Estimated by a model fitted to DFT

Within estimated r²SCAN+rVV10, Ag(110) on top of Cu<sub>2</sub>SiS<sub>3</sub>(010) (remark: this method failed a lab check: work of separation) is found to have a work of separation of 1.02 J/m².

Within estimated r²SCAN+rVV10, MoSi<sub>2</sub>(001) on top of ZrTe<sub>3</sub>(001) is found to have a work of separation of 0.89 J/m².

Within estimated r²SCAN+rVV10, YNi<sub>2</sub>(111) on top of Na<sub>3</sub>As(10-10) (remark: this method failed a lab check: work of separation) is found to have a work of separation of 1.5 J/m².

ScPd<sub>3</sub>(110) on top of Ba<sub>3</sub>As<sub>14</sub>(010) was studied in estimated r²SCAN+rVV10 (remark: this method failed a lab check: work of separation), where its work of separation equals 1.93 J/m².

Within estimated r²SCAN+rVV10, ScTe(10-10) on top of Li<sub>3</sub>Sb(111) (remark: this method failed a lab check: work of separation) is found to have a work of separation of 0.32 J/m².

Within estimated r²SCAN+rVV10, Pt<sub>2</sub>Si(112) on top of Ta<sub>2</sub>GaC(0001) is found to have a work of separation of 4.65 J/m².

Tl(10-10) on top of PtSi(011) was studied in estimated r²SCAN+rVV10, where its work of separation equals 1.49 J/m².

Within estimated r²SCAN+rVV10, P63/mmc Tc(10-10) on Pnma YScO3(001) (remark: this method failed a lab check: work of separation) is found to have a work of separation of 1.85 J/m².

Ag(110) on top of AlF<sub>3</sub>(0001) was studied in estimated r²SCAN+rVV10 (remark: this method failed a lab check: work of separation), where its work of separation equals 0.28 J/m².

Within estimated r²SCAN+rVV10, Mg(10-10) on top of ZrSiO<sub>4</sub>(110) (remark: this method failed a lab check: work of separation) is found to have a work of separation of 0.83 J/m².

Within estimated r²SCAN+rVV10, monoclinic Ga<sub>2</sub>O<sub>3</sub>(100) on top of AlInAs<sub>2</sub>(001) [zincblende (100)] is found to have a work of separation of 0.59 J/m².

Within estimated r²SCAN+rVV10, Cu<sub>3</sub>VSe<sub>4</sub>(100) on top of BaTe<sub>3</sub>(001) is found to have a work of separation of 0.53 J/m².

Within estimated r²SCAN+rVV10, C2/m Ni3Sn4(001) on Fm-3m CdO(100) (remark: this method failed a lab check: work of separation) is found to have a work of separation of 1.11 J/m².

hexagonal GaN(11-20) on top of FeAs<sub>2</sub>(010) was studied in estimated r²SCAN+rVV10, where its work of separation equals 1.39 J/m².

MgI<sub>2</sub>(0001) on top of Sr<sub>4</sub>As<sub>2</sub>O(101) was studied in estimated r²SCAN+rVV10, where its work of separation equals 0.29 J/m².

V<sub>3</sub>Ge(100) on top of GeAsSe(001) was studied in estimated r²SCAN+rVV10 (remark: this method failed a lab check: work of separation), where its work of separation equals 2.44 J/m².

a titanium monosilicide (110)/cesium hexachloroplatinate (100) stack was studied in estimated r²SCAN+rVV10 (remark: this method failed a lab check: work of separation), where its work of separation equals 0.47 J/m².

Fm-3m Pt(100) on R-3m RbYS2(10-14) was studied in estimated r²SCAN+rVV10 (remark: this method failed a lab check: work of separation), where its work of separation equals 1.46 J/m².

Within estimated r²SCAN+rVV10, Mo<sub>2</sub>N(101) on top of Rh(111) is found to have a work of separation of 5 J/m².

Within estimated r²SCAN+rVV10, La<sub>2</sub>O<sub>2</sub>S(0001) on top of TmN(100) is found to have a work of separation of 0.91 J/m².

Within estimated r²SCAN+rVV10, SrHg(111) on top of Mo<sub>3</sub>Al<sub>2</sub>C(100) is found to have a work of separation of 2.23 J/m².

Within estimated r²SCAN+rVV10, HoTl(100) on top of CuAu(101) is found to have a work of separation of 3.04 J/m².

the Ca(001)/V-ended 211 MAX-type V<sub>2</sub>AlC(0001) interface was studied in estimated r²SCAN+rVV10 (remark: this method has passed no lab check, and failed one on pairs that react), where its work of separation equals 2.11 J/m².

Within estimated r²SCAN+rVV10, I4/mcm Pt3Ge(101) on Pm-3m ScPt3(100) is found to have a work of separation of 3.79 J/m².